Source of all values: a machine-learned model estimating the named method's output, not calculations or measurements. Some random noise has been added.

Surrogate HSE06 predicts the binding energy (separated minus paired, all defects neutral) for a pair of adjacent defects in cubic BN comprising a single Br atom replacing N and W substituting for B to be -0.54 eV.
If you need the pairing energy (isolated neutral defects minus neutral pair, positive if bound) for F on the N sublattice as a nearest neighbour of one Li atom in an interstitial position in cubic BN, surrogate HSE06 gives 1.7 eV.
The surrogate HSE06 number for the pair stabilization energy (energy saved by combining two neutral defects into a neutral complex) of the Li_La substitutional defect paired with an extra N atom between lattice sites at nearest-neighbour distance in LaAlO3 is 2.0 eV.
When Co at an interstitial site and Ni at an interstitial site in adjacent positions in the bixbyite Sc2O3 lattice is treated with surrogate HSE06, the binding energy (energy released when two neutral defects form a neutral pair) is about 0.8 eV.
At the surrogate HSE06 level, the pair stabilization energy (energy saved by combining two neutral defects into a neutral complex) for the 1NN complex of an interstitial F atom with a single P atom replacing La in La2O3 (P-3m1) is 4.0 eV.
System: Sb on the Si sublattice and the B_i defect side by side in α-quartz SiO2; functional: surrogate HSE06; pair binding strength (energy by which the neutral pair lies below its separate neutral constituents): 4.84 eV.
The surrogate HSE06 pair dissociation energy (energy needed to split the neutral pair into isolated neutral defects) for a single N interstitial with interstitial Fe as its nearest neighbour in α-Al2O3 is 5.3 eV.
Next is the nearest-neighbour pair of Te at a site normally held by O and Fe at a site normally held by Si in orthorhombic Si2N2O, where surrogate HSE06 puts the binding energy (drop in energy from two distant neutral defects to one neutral pair) at 1.9 eV.
Modelling SrTiO3 with an interstitial Au atom sitting right next to a single Li interstitial with surrogate HSE06, one finds that the binding energy (neutral pair relative to its separate neutral parts, positive if bound) is 2.6 eV.
Within surrogate HSE06, the pair binding energy (energy of the isolated neutral defects minus that of the neutral pair) for the O-on-N substitution immediately neighbouring substitutional Br on the N site in bulk hexagonal BN comes to 2.9 eV.
At the surrogate HSE06 level, the pair dissociation energy (energy needed to split the neutral pair into isolated neutral defects) for Hf at a site normally held by Ti with an interstitial Mo atom as its nearest neighbour in TiO2 (P42/mnm) is about 0.5 eV.
Evaluating the pair binding energy (energy of the isolated neutral defects minus that of the neutral pair) for the 1NN complex of the Ti-on-Si substitution with the Te_N substitutional defect in β-Si3N4 with surrogate HSE06 gives 1.56 eV.
[surrogate HSE06] The complex binding energy (sum of the two neutral formation energies minus that of the neutral pair) for the 1NN complex of the Ni_Ga substitutional defect with Zr substituting for Ga in zinc-blende GaP is 0.9 eV.
With surrogate HSE06, the neutral-state binding energy for the 1NN complex of Zr at an interstitial site with one Pt atom in place of a host Zn atom in zinc-blende ZnS is about 3.9 eV.
Note that the surrogate HSE06 binding energy (separated minus paired, all defects neutral) for a defect pair in monolayer MoTe2 with the Ca_Te substitutional defect next to an added Au atom on top of the layer is 1.6 eV.
The surrogate HSE06 neutral-state binding energy for a complex of Co occupying one Cd site and Pd substituting for Cd at nearest-neighbour separation in CdTe is 0.5 eV.
For reference, the surrogate HSE06 association energy (energy released on pairing, with all species neutral) for an extra Mo atom between lattice sites paired with H occupying one F site at nearest-neighbour distance in CaF2 is about 4.19 eV.
